## GaN2Y (space group P3m1), N vacancy (V_N)
ML-HSE results
remark: further charges may be stable
acceptor ionization energy (0/-): 2.79 eV

## Cu2WS4 (space group I-42m), V on W's site
ML-r2SCAN+rVV10 with HSE06 band edges results
remark: further charges may be stable
acceptor ionization energy (0/-): 0.70 eV